Source of all values: a machine-learned model estimating the named method's output, not calculations or measurements. Some random noise has been added.

As for the Cr–Co complex (Cr_i–Co_Ge) in zinc blende Si0.5Ge0.5 (F-43m, chemically ordered alloy), the E_bind for neutral defects (positive means attraction) with estimated DFT-HSE06 comes out at 2.04 eV.
For the Mo interstitial at the interface between CuS₂ and Si(110) (remark: an idealized interface), the estimated DFT-r2SCAN dopant segregation energy (positive if the dopant prefers the semiconductor interior to every interface site) is about -1.8 eV.
At the estimated DFT-HSE06 level, the binding energy E_b (neutral pair from neutral constituents, positive if bound) for a nearest-neighbor Alᵢ–Sc_Ge pair in zinc-blende Si₀.₅Ge₀.₅ (long-range-ordered alloy) is 4.3 eV.
According to estimated DFT-HSE06, the binding energy of the complex for neutral defects (positive if bound) for the ruthenium-ruthenium pair (Ru_{Ge}–Ru_{Si}) in zinc blende Si0.5Ge0.5 (ordered mixed crystal) equals 0.3 eV.
The value we adopt for the estimated r2SCAN+rVV10 work of separation of the Mo(110)/CaO(110) (rock salt type) boundary decorated with O at 1/3 monolayer coverage (remark: this method failed a lab check: a work of adhesion's change between two substrates) is 1.57 J/m^2.
We consider a complex of one vacancy and two Be on adjoining lattice sites in silicon-I with an interstitial Cr atom attached, for which the estimated DFT-HSE06 interstitial binding energy (relative to the existing neutral cluster and a distant neutral interstitial, positive if bound) is 2.01 eV.
The estimated DFT-r2SCAN number for the interfacial work of separation (both surfaces relaxed, impurity retained by the one that binds it more strongly) of the Cu(111)/Ta-terminated Ta₂N(0001) (ε-Fe2N type) stack with Cl at an areal density of 6.9 nm^-2 between the layers (remark: not checked against measurements) is 0.1 J/m^2.
